Machine-learning estimates, not calculations

## β-Ga2O3, complex formed by a lanthanum substitutional on gallium and a zinc substitutional on gallium
ML-estimated hybrid DFT (HSE06) results
binding energy (positive if they attract) (Fermi level at the conduction band's bottom): 0.11 eV

## diamond cubic Si, complex formed by silver on a lattice site and sodium in an interstitial position
ML-predicted hybrid DFT (HSE06) results
binding energy (positive if they attract) (between neutral defects): 1.14 eV

## wurtzite GaN (P63mc, No. 186), complex formed by an yttrium substitutional on gallium and hydrogen in an interstitial position
surrogate hybrid DFT (HSE06) results
binding energy (positive if they attract) (Y_Ga(0) + H_i(+1) → Y_Ga–H_i(+1)): 0.54 eV

## α-quartz SiO2 (P3221, No. 154), complex formed by an oxygen vacancy defect and copper in an interstitial position
ML-hybrid DFT (HSE06) results
binding energy (positive if they attract) (v_O(0) + Cu_i(-1) → v_O–Cu_i(-1)): 0.89 eV

## monoclinic HfO2 (P21/c, No. 14), complex formed by a titanium substitutional on hafnium and a tungsten substitutional on hafnium
ML-predicted hybrid DFT (HSE06) results
binding energy (positive if they attract) (Ti_Hf(-2) + W_Hf(-1) → Ti_Hf–W_Hf(-3)): -0.37 eV

## h-BN, complex formed by a germanium substitutional on boron and antisite nitrogen on the boron sublattice
ML-predicted hybrid DFT (HSE06) results
binding energy (positive if they attract) (between neutral defects): 0.99 eV

## c-In2O3, complex formed by a magnesium substitutional on indium and an oxygen self-interstitial
ML-predicted hybrid DFT (HSE06) results
binding energy (positive if they attract) (Fermi level at mid-gap): 0.86 eV

## zinc-blende GaAs (F-43m, No. 216), complex formed by a strontium substitutional on gallium and nitrogen in an interstitial position
ML-predicted hybrid DFT (HSE06) results
binding energy (positive if they attract) (Sr_Ga(-1) + N_i(+1) → Sr_Ga–N_i(0)): 0.8 eV